Estimates, from a fitted model

For each compound: ML-estimated T_m [K]; ML-estimated Debye characteristic temperature [K]
Lu26In9Pd8 = 1416 190
Tl4HgF6 = 607 130
Ag0.15Mg0.85F2 = 1260 510
Tl3LaS6 = 969 180
MgCoP2S6 = 1043 260
ErRuGa3 = 1495 310
Li3Te4C7N7 = 517 190
Ta3Mo8 = 2789 400
ZrY2 [Fd-3m] = 1554 240
AlCu2 = 1187 380
Ca0.72Sr0.28F2 = 1553 450
Cs6Y4Mn3Br24 = 931 130
BrO2 = 354 200
CdHg = 412 120
TaCu2 = 1535 330
CoNi3Sb2S4 = 1146 290
Lu26Ge9Pd8 = 1641 210
Rb2MoBr6 = 815 130
indium trichloride = 681 170
Ba0.51Cd0.49F2 = 1287 280
Rb3EuCl6 = 979 150
H2Si6Se13 [C2/m] = 640 160
GeMo3S6Se3Tl4 = 1029 180
SnPdO = 1257 270